# Surrogate-model predictions for known or invented materials (not simulated directly)

With ML-DFT-HSE06, we obtain for Tb9Al14V21Sb5O12 [P31m] (remark: 4f levels left out) a predicted band gap of 0.00 eV.

With ML-r2SCAN+rVV10, we obtain for CdGeAs2(100) with a Ba4As2O(001) overlayer (remark: this method failed a lab check) a work of separation of 0.95 J/m².

Calculations on Mg4O3S [Pmm2] with ML-DFT-r2SCAN yield a shear modulus of 53 GPa.

Calculations on crystalline CrTa on amorphous Al2O3 with 7 O/nm² between them with ML-DFT-r2SCAN (remark: a learned potential made the glass; this method failed a lab check) yield an effective work function of 4.51 eV.

Calculations on the Hg0.0625Zn0.6875Cd0.25Se/Al0.5Ga0.5As0.5625P0.4375 heterojunction, pseudomorphic on Ge(001) with ML-HSE06+SOC (remark: this method failed a lab check) yield an electron barrier from the first layer into the second of 0.46 eV.

With ML-DFT-r2SCAN, we obtain for KLuW2O8 [C2/c] an electronic permittivity of 4.10.

With ML-DFT-HSE06, we obtain for amorphous SiO2-La2O3-Y2O3 (molar ratio 65.8:30.2:4) (remark: a learned potential made the glass) a predicted gap with tail states of 5.72 eV.

With ML-DFT-HSE06, we obtain for Ge on Zr's site in ZrNBr [R-3m] (remark: further charges may be stable) a transition level above valence band (+1/0) of 0.16 eV.

Calculations on SnMo2O5 [Pna21] with ML-r2SCAN+rVV10 yield a predicted band gap of 0.05 eV.

Calculations on the interface between Mo(110) and O-ended delafossite-type PdCoO2(0001) with ML-r2SCAN+rVV10 (remark: this method failed a lab check) yield a work of separation of 4.39 J/m².

Calculations on SrMgTeO5 [P-3m1] with ML-DFT-HSE06 yield a predicted band gap of 4.25 eV.

Calculations on In0.9375Al0.0625As0.5P0.5/GaP0.375Sb0.625 on InP(001) with ML-HSE06+SOC (remark: this method failed a lab check) yield a hole barrier from the first layer into the second of -0.56 eV.

Calculations on YRu2N2 [I4/mmm] with ML-r2SCAN, quasi-harmonic to first order yield a mean linear thermal expansion at 300 K by r2SCAN of 7.2 10⁻⁶/K.

Calculations on a CsNaNpF6(0001) slab [P-31c] with ML-DFT-r2SCAN yield a surface energy of 0.22 J/m2.

With ML-DFT-r2SCAN, we obtain for Ho5Tm5Ge20Pd4Rh4 [P4/mbm] a shear modulus of 49 GPa.

With ML-r2SCAN+rVV10, we obtain for K2TiS3 [Cc] a hole mass of 1.60 m_e.

Calculations on FeAl7Ge8O28 [P1] with ML-DFT-HSE06 yield a predicted band gap of 4.41 eV.

With ML-r2SCAN+rVV10, we obtain for amorphous TeO2-PbO-WO3 (molar ratio 54:27:19) (remark: a learned potential made the glass) a Young's modulus of 37.0 GPa.

With ML-DFT-r2SCAN, we obtain for largely disordered Ba3Si on HfSiO4, with 4.5 O/nm² at the interface (remark: a learned potential made the glass) a unrelaxed work of separation of 2.46 J/m².

Calculations on Ca2HfMn3Ru2PbO18 [P1] with ML-DFT-HSE06 yield a predicted band gap of 1.11 eV.

Calculations on a Zn3AlAs3(011) slab [I222] with an ML model of the study of adsorption in HSE06 (starting from r2SCAN+rVV10's structures) yield an adsorption energy of O by HSE06 of 0.27 eV.

Calculations on the N vacancy in luzonite-type Ga3InN4 with ML-DFT-HSE06 (remark: further charges may be stable) yield a transition level above valence band (0/-1) of 2.50 eV.

Calculations on Ti solute in Mo at 650 K with ML-DFT-r2SCAN yield a free energy of segregation to grain boundaries of -0.10 eV.

Calculations on the Nb2AlC/Si(001) interface with ML-r2SCAN with HSE06 band edges (remark: this method failed a lab check) yield an electron barrier of 0.29 eV.